Approximate values from a learned model (not calculations):

We ran ML-r2SCAN+rVV10 on the Ag3Sn(001)/GaP(100) interface (remark: this method failed a lab check) and found that its ideal work of separation is 1.27 J/m2.
We ran ML-r2SCAN on amorphous Zn67As23In10 oxide (remark: a learned potential made the glass) and found that its zero-frequency dielectric constant is 12.2.
We ran ML-HSE06 on tetragonal CsGe4BSe11 (I-4, No. 82) and found that its high-frequency relative permittivity is 5.28.
When tin in molybdenum at 450 K is calculated with ML-r2SCAN, the ΔG_seg (bulk → GB) is -0.95 eV.
We ran ML-r2SCAN on orthorhombic Rb2Hf2O5 (Pnna, No. 52) and found that its valence-band hole effective mass is 7.2 m0.
When cubic BaCaS2 (Fd-3m, No. 227) is calculated with ML-r2SCAN (remark: without LO-TO splitting), the highest optical phonon frequency at Γ is 259 cm^-1.
When rhombohedral Na4MnBi3S8 (R-3m, No. 166) is calculated with ML-r2SCAN, the ωp is 1.19 eV.
When tetragonal Ca2MgNiC (P4/mmm, No. 123) is calculated with ML-r2SCAN, the rigidity modulus is 35.8 GPa.
When interstitial O in Sr2TiO4 (P21/c) is calculated with ML-DD-RSH-CAM (remark: further charges may be stable), the charge-state transition level (+1/0) referenced to the VBM is 1.87 eV.
When amorphous silicon gallium oxide (Si0.78Ga0.22O1.89) is calculated with ML-r2SCAN+rVV10 (remark: a learned potential made the glass), the density is 2.63 g/cc.
We ran ML-HSE06 + spin-orbit coupling on the junction between Al0.875Ga0.125N and Mg0.375Cd0.25Zn0.375O, coherently strained to (0001)-oriented AlN (remark: this method failed a lab check) and found that its barrier height for holes going from the first layer to the second layer is -0.59 eV.
When amorphous SiHfON (22.1 at.% Si, 13 at.% Hf, 54.5 at.% O and 10.4 at.% N) is calculated with ML-r2SCAN with HSE06's shift (remark: a learned potential made the glass; this method failed a lab check), the predicted E_Tauc is 4.90 eV.